Machine-learning estimates for possibly hypothetical materials (not simulated directly).

ordered V₃Sn₀.₅Ge₀.₅ in Pm3̄, #200
functional: ML-PBEsol
resistivity ρ at 300 K: 139 μΩ-cm

Ni₈Ir in I4/mmm, #139
functional: ML-PBEsol
resistivity ρ at 300 K: 4.43 μΩ-cm

Zr6Ta3Ti8Si4 in R-3m
functional: ML-r2SCAN
resistivity ρ at 300 K: 141 μΩ-cm

SrCu₄Sb₂ in P4₂/mnm, #136
functional: ML-r2SCAN
resistivity ρ at 300 K: 23.0 μΩ-cm

Pd₃Bi₂S₂ in I2₁3, #199
functional: ML-PBEsol + spin-orbit coupling
resistivity ρ at 300 K: 44.5 μΩ-cm

BiSc₄Te₃ in P3̄m1, #164
functional: ML-PBEsol + spin-orbit coupling
resistivity ρ at 300 K: 47 μΩ-cm

Y₂HfIn₃Co₂Si₄ in P312, #149
functional: ML-r2SCAN
resistivity ρ at 300 K: 37.2 μΩ-cm

MgHf₂Ga₃ in P3̄m1, #164
functional: ML-r2SCAN
resistivity ρ at 300 K: 26.5 μΩ-cm

Zr₃CSb in Cmcm, #63
functional: ML-r2SCAN
resistivity ρ at 300 K: 38.9 μΩ-cm

Lu₉Zr₁₀N₂₀ in P4mm, #99
functional: ML-r2SCAN
resistivity ρ at 300 K: 23.7 μΩ-cm

Co₄Ni₇H₉ in P3̄m1, #164
functional: ML-r2SCAN
resistivity ρ at 300 K: 11.4 μΩ-cm

La₃As₂S in C2/m, #12
functional: ML-r2SCAN
resistivity ρ at 300 K: 21.7 μΩ-cm

Hf2PdZn in P4/mmm
functional: ML-r2SCAN
resistivity ρ at 300 K: 36.5 μΩ-cm

C5Sn3N in P63/mcm
functional: ML-r2SCAN
resistivity ρ at 300 K: 24.2 μΩ-cm

Y2Ta36Ti2SbC21 in Cmmm
functional: ML-r2SCAN
resistivity ρ at 300 K: 41.1 μΩ-cm

HoO2Ge2 in I4/mmm
functional: ML-r2SCAN
resistivity ρ at 300 K: 24.6 μΩ-cm